Q: What does ML-r2SCAN with HSE06 band edges give for a strontium atom occupying a barium lattice site in orthorhombic BaSbO2Cl in Cmcm, No. 63 (under the most favorable growth conditions for the defect) (remark: further charges may be stable)?
A: The formation energy with Fermi level in mid gap is 0.16 eV.

Task: estimate the ML-r2SCAN+rVV10 result for a-GaTe (atomic ratio Ga:Te = 26:74) (remark: a learned potential made the glass).
Answer: Young's modulus 23.2 GPa

Task: estimate the ML-r2SCAN+rVV10 result for a dilute Pd solute in Bi in R-3m.
Answer: heat of solution from its element 0.66 eV

Task: estimate the ML-r2SCAN with hybrid band edges result for the a-Al0.6Pr0.4O1.5/GaN insulator-semiconductor interface (remark: a learned potential made the glass; this method failed a lab check; 4f levels left out).
Answer: electron barrier 2.07 eV

Task: estimate the ML-DFT-r2SCAN result for monoclinic Mg2ZrIr2Pt3 in Pm, No. 6.
Answer: formation energy -0.78 eV/atom

Task: estimate the ML-DD-RSH-CAM result for an aluminum atom occupying a silicon lattice site in monoclinic SiSe2 in C2/c, No. 15 (remark: further charges may be stable).
Answer: transition level above valence band (0/-1) 0.74 eV

Q: What does ML-r2SCAN+rVV10 on a learned potential's paths give for sulfur vacancy diffusion in tetragonal Ba4GeS5 in I4, No. 79 (ion charge: -2, path: the easiest)?
A: The migration barrier is 0.95 eV.

Task: estimate the ML-r2SCAN+rVV10 result for amorphous Ge34S61Te5 (remark: a learned potential made the glass).
Answer: Young's modulus 17.0 GPa

Q: What does ML-DFT-r2SCAN give for tetragonal TiPd14Cu in P4/mmm, No. 123?
A: The shear modulus is 55 GPa.

Q: What does ML-DFT-HSE06 give for PtTe2S6 in C2/m?
A: The estimated band gap is 1.08 eV.

Q: What does ML-r2SCAN+rVV10 give for Pm-3m CsHgF3(100) on Pnnm CaCl2(010) (remark: this method failed a lab check)?
A: The work of separation is 1.04 J/m².

Task: estimate the ML-DFT-r2SCAN result for orthorhombic CaNiIn2 in Cmcm, No. 63.
Answer: formation energy -0.43 eV/atom

Task: estimate the ML-r2SCAN+rVV10 result for orthorhombic Ca2RhIrGe2 in Ibam, No. 72.
Answer: formation energy -0.78 eV/atom

Task: estimate the ML-DFT-r2SCAN result for the Ta(W) alloy at 600 K.
Answer: free energy of segregation to grain boundaries -0.13 eV

Task: estimate the ML-r2SCAN with HSE06 band edges result for a nickel atom occupying a zirconium lattice site in triclinic Hf7ZrO16 in P-1, No. 2 (remark: further charges may be stable).
Answer: transition level above valence band (0/-1) 1.38 eV

Task: estimate the ML-r2SCAN+rVV10 result for monolayer PdS2 on Sb(0001).
Answer: unrelaxed work of separation 0.30 J/m²

Q: What does ML-r2SCAN+rVV10 give for BL Nb2PdTe6 (remark: this method failed a lab check)?
A: The work of separation is 0.360 J/m².

Task: estimate the ML-DFT-r2SCAN result for tetragonal ZnMo2 in P4/mmm, No. 123.
Answer: shear modulus 97 GPa

Q: What does ML-r2SCAN with HSE06 band edges give for the interface between NbO and H-terminated diamond(001) (remark: this method failed a lab check)?
A: The electron barrier is 4.74 eV.

Task: estimate the ML-DFT-HSE06 result for rhombohedral GeSc3(BO3)4 in R32, No. 155.
Answer: electronic permittivity 3.77

Task: estimate the ML-r2SCAN+rVV10 result for orthorhombic Zr2Si in Pmm2, No. 25.
Answer: formation energy -0.78 eV/atom

Q: What does ML-r2SCAN+rVV10 with HSE06 band edges give for the Pd(111)/LaInO3(001) interface?
A: The electron barrier is 2.10 eV.

Task: estimate the ML-HSE06 + SOC result for an InAs/In0.6875Ga0.3125As0.5Sb0.5 heterostructure, strained to GaSb (001) (remark: this method failed a lab check).
Answer: electron barrier from the first layer into the second 0.32 eV

Task: estimate the ML-r2SCAN+rVV10 result for WSnAsSb metallic glass (atomic ratio W:Sn:As:Sb = 53:29:14:4) (remark: a learned potential made the glass).
Answer: density 12.30 g/cm³